Values estimated by a neural network for real and hypothetical materials (not calculations).

BaMgAg₄Si₂Te₈ (No. 16)
functional: ML-r²SCAN+rVV10
formation energy: -0.44 eV per atom